At the ML-r2SCAN meta-GGA level, Nb7Mo5 in Cmmm shows an ε$_{1}$ at 633 nm of -3.9. At the ML-r2SCAN+rVV10 level, Cs$_{2}$InCl$_{5}$ in Pnma shows a valence-band separation E$_{v1}$ − E$_{v2}$ of 0.000 eV. According to ML-r2SCAN meta-GGA, Ti$_{3}$CrFe$_{8}$Sn$_{3}$Rh$_{2}$ in R3m has an ε″ (interband, 1 eV) of 36.3. At the ML-r2SCAN meta-GGA level, Ca$_{2}$Au$_{6}$Sn in P$\bar{3}$m1 shows a ρ$_{0λ}$ product of 17.4 ×10⁻¹⁶ Ω m². According to ML-r2SCAN meta-GGA, LaZn$_{2}$Ga$_{5}$ in R$\bar{3}$c has a Fermi-level density of states g(E$_{F}$) in the presence of SOC of 0.274 per eV per atom. At the ML-r2SCAN+rVV10 level, SbF$_{3}$ in Pnma shows a predicted lowest direct energy gap with spin–orbit effects of 5.30 eV. At the ML-r2SCAN meta-GGA level, Sc$_{3}$RuAg$_{2}$Sb$_{3}$ in P$\bar{6}$2m shows a reflectance at the dip of 43.0 %. At the ML-r2SCANh, of the electrons alone, at long wavelengths level, NaGaCr$_{2}$O$_{4}$ in P2$_{1}$/m shows an optical refractive index of 2.10. At the ML-r2SCAN+rVV10 level, CaMnBeP2 in P-3m1 shows a conduction-band density-of-states effective mass of 1.82 m₀. According to ML-r2SCAN meta-GGA, SrRu$_{2}$C$_{2}$ in Fddd has a B of 194 GPa. At the ML-r2SCAN meta-GGA level, YB$_{3}$O$_{6}$ in Pca2$_{1}$ shows a maximum g$_{33}$ over all directions of 28 mV m/N. At the ML-HSE06 + SOC level, the GaAs$_{1-x}$Sb$_{x}$ (x = 0.75)–In$_{0.75}$Al$_{0.125}$Ga$_{0.125}$As$_{0.875}$P$_{0.125}$ heterointerface grown on GaAs(001) shows a predicted band gap E$_{g}$ of the first layer of 0.60 eV. According to ML-r2SCAN meta-GGA, La2Zn5Fe2 in Cmce has a cell volume per atom of 18.6 Å³ per atom. According to ML-r2SCAN+rVV10 with HSE06 band edges, KrF$_{2}$(101) (I4/mmm) on a BaSnO$_{3}$(110) (Pm$\bar{3}$m) substrate has a barrier height for electrons going from the substrate to the film of 0.61 eV. According to ML-r2SCAN meta-GGA, Sr$_{2}$Mg(BO$_{3}$)$_{2}$ in C2/m has an ε$_{ion}$ of 7.0. According to ML-r2SCAN meta-GGA, LaNiRhPd2 in P4/nmm has a R at λ = 633 nm of 58.3 %. According to ML-r2SCAN meta-GGA, Y$_{2}$CoZn$_{16}$ in P6$_{3}$22 has an elastic stiffness constant C$_{44}$ of 53.1 GPa. At the ML-r2SCAN meta-GGA level, Ba$_{3}$Y$_{2}$WO$_{9}$ in C2/c shows a reflectivity below the band gap of 0.121. At the ML-r2SCAN shifted to the HSE06 gap + SOC level, Ca3O(CO4) in Cmcm shows a birefringence at 589 nm of 0.057. According to ML-r2SCAN+rVV10 and r2SCAN, KNdGeS$_{4}$ in P2$_{1}$ has a largest piezoelectric shear constant d of 11.4 pC/N. At the ML-HSE06 + SOC level, In0.875Ga0.125P/In0.0625Ga0.9375As on GaAs(001) shows a predicted band gap E$_{g}$ of the first layer of 1.48 eV. At the ML-r2SCAN meta-GGA level, Y3BiIn12 in P4/mmm shows a R at λ = 633 nm of 75.5 %. According to ML-r2SCAN meta-GGA, Ca$_{12}$La$_{8}$GaSi$_{4}$Au$_{5}$ in Cmmm has a C$_{abs}$/V of a small sphere in water (400–700 nm) of 25.3 μm²/μm³. According to ML-r2SCAN meta-GGA, Mn$_{3}$In$_{5}$Cu$_{6}$Sn$_{10}$ in Pm has a lowest bulk plasmon energy of 13.5 eV.